| Compound | Symmetry | Method | Result |
|---|---|---|---|
| Ca₃GeS₄ | Pmm2 | ML-HSE06 hybrid DFT | electronic permittivity 6.49 |
| BaCuF4 | I4/mcm | ML-r²SCAN and HSE06 | electronic permittivity 2.22 |
| Co₂DyRa₂RbP₄O₁₈ | P2₁/c | ML-HSE06 hybrid DFT | electronic permittivity 3.30 |
| TiCoSr₄O₈ | Cmmm | ML-HSE06 hybrid DFT | electronic permittivity 4.75 |
| Ta₉Te₆I₃Br₉Cl₁₁ | P2₁ | ML-r2SCAN meta-GGA | electronic permittivity by r2SCAN 5.76 |
| HfNiBa₂O₆ | P3̄m1 | ML-HSE06, on the structure from r²SCAN+U | electronic permittivity in HSE06 4.74 |
| In₆Tl₅AuCs₈ | R3̄c | ML-r2SCAN meta-GGA | electronic permittivity 10.0 |
| TaTiAlN₄ | Pnma | ML-r2SCAN meta-GGA | electronic permittivity 10.9 |
| Sc₂Lu₃Ho₃O₁₂ | Ia3̄ | ML-r2SCAN meta-GGA | electronic permittivity 3.92 |
| Mo₇WZr₄O₃₂ | P1 | ML-HSE06 hybrid DFT | electronic permittivity 3.59 |
| PtBa₄Se₃ | I4/mmm | ML-HSE06 hybrid DFT | electronic permittivity 5.65 |
| Al₂Cu₂Se₃Sb | C2 | ML-r2SCAN meta-GGA | electronic permittivity 9.0 |
| Ir₂MgSrF₁₂ | R3̄ | ML-r²SCAN+U and HSE06 | electronic permittivity 2.40 |
| FeNiF₄ | Cmmm | ML-HSE06 hybrid DFT | electronic permittivity 2.39 |
| ScInHgSeS2 | Cm | ML-r2SCAN meta-GGA | electronic permittivity 8.6 |
| Pb₇NiF₁₆ | P4₂/mnm | ML-HSE06 hybrid DFT | electronic permittivity 3.00 |
| Cu2GaAlO4 | P-3m1 | ML-HSE06 hybrid DFT | electronic permittivity 4.66 |
| Ag₃In₃Al₂Se₃S₆ | P1̄ | ML-HSE06 hybrid DFT | electronic permittivity 5.57 |
| RhIrC₆N₆ | Fm3̄m | ML-HSE06 hybrid DFT | electronic permittivity 2.97 |
| K3GdSi2O7 | P63/mmc | ML-HSE06 hybrid DFT | electronic permittivity 2.58 |
| Mo₄Mn₈O₂₁ | P2/c | ML-PBEsol+U | electronic permittivity 6.80 |
| NiZnCaF₆ | P3̄1c | ML-HSE06 hybrid DFT | electronic permittivity 2.17 |
| Cs3HSe2O8 | C2/c | ML-r2SCAN meta-GGA | electronic permittivity by r2SCAN 2.51 |
| Ni₃B₇O₁₃Br | F4̄3c | ML-HSE06 hybrid DFT | electronic permittivity 3.40 |
| InFeNd₂O₆ | P2₁/c | ML-HSE06 hybrid DFT | electronic permittivity 4.57 |
| Sn₆Mn₂K₃I₁₅Br₄ | P321 | ML-r2SCAN meta-GGA | electronic permittivity by r2SCAN 5.16 |
| Hf₂PdO₆ | P2₁/c | ML-HSE06 hybrid DFT | electronic permittivity 5.56 |
| Na₂LuO₃H | Pnma | ML-HSE06 hybrid DFT | electronic permittivity 2.87 |
| Sr₂IBrF₂ | P4mm | ML-r²SCAN and r²SCAN+rVV10 | electronic permittivity 3.26 |
| In₃HfBO₇ | R3m | ML-r²SCAN and r²SCAN+rVV10 | electronic permittivity 4.74 |
| Lu₁₆O₁₆TeSe₇ | C2/m | ML-HSE06 hybrid DFT | electronic permittivity 5.28 |
| Ce2OCl3 | C2/m | ML-r²SCAN+U and HSE06 | electronic permittivity 4.44 |